Properties predicted by machine learning (not first-principles results)

* MnBa4Se5 in R-3m: ML-r2SCAN+rVV10 lattice vibrational free energy at 50 K 17.7 meV atom⁻¹